Estimates, from a fitted model

# ML-estimated band gap [eV]; ML-estimated heat of formation [eV atom⁻¹]; ML-estimated hardness [GPa]; ML-estimated average atomic volume [Å³]
CsSn0.4Ge0.6Br3 is 2.08 -1.3 0.79 37.0
CuAsCdS$_{0.7}$Se$_{2.3}$ is 1.42 -0.35 1.7 23.0
H3CS1.8O1.2 is 3.48 -0.40 1.1 12.57
Ca$_{3}$V$_{6}$Te$_{4}$O$_{26}$ is 2.59 -2.2 5.1 13.74
Ca$_{1.98}$Mg$_{0.02}$SnO$_{4}$ is 5.13 -2.8 7.0 12.94
PCu$_{6}$Se$_{5}$Cl is 1.71 -0.29 2.0 19.27
Cs$_{3}$AgSn$_{3}$Se$_{8}$ is 1.77 -0.79 1.0 34.0
InP0.77Sb0.23 is 0.90 -0.28 4.1 27.2
Ge$_{0.4}$Si$_{5.55}$In$_{0.85}$Te$_{2.2}$ (#189) is 1.02 -0.10 3.8 24.1
La$_{0.99}$Bi$_{0.01}$Cl$_{3}$ is 6.71 -2.8 1.0 26.6
Cu$_{2}$GeSeS$_{2}$ is 1.44 -0.36 3.2 19.56
Tl$_{0.8}$Al$_{0.76}$Sn$_{0.24}$Se$_{2}$ is 1.93 -0.75 1.1 28.0
InAs$_{0.73}$Sb$_{0.27}$ is 0.19 -0.24 3.3 29.4
Li0.5In4S4.5 is 1.81 -0.74 2.1 23.0
Cs$_{2}$VAgW$_{3}$S$_{10}$ is 0.89 -0.9 3.1 24.7
Sb$_{2}$Te$_{2.53}$Se$_{0.47}$ is 0.32 -0.15 0.66 31.2
CsAuBr4 (P2_1/c, monoclinic) is 1.89 -0.9 0.55 35.5
GaTe$_{0.8}$Se$_{0.2}$ is 1.54 -0.58 0.9 28.6
Al1.6Ga0.4O3 is 7.46 -3.2 18 9.14
Ba$_{7}$(GeO$_{3}$)$_{5}$ is 4.63 -2.7 4.8 17.50
Tl$_{0.005}$InAg$_{0.495}$Te$_{2}$Cu$_{0.45}$ is 0.91 -0.31 1.5 31.3
CdSi$_{0.9}$Ge$_{0.1}$Sb$_{2}$ is 0.84 -0.03 3.8 29.5
H$_{4}$W$_{4}$I$_{4}$O$_{2}$F$_{12}$ is 1.62 -1.8 2.8 17.59
CsPbI0.3Br2.7 is 2.30 -1.4 0.44 39.3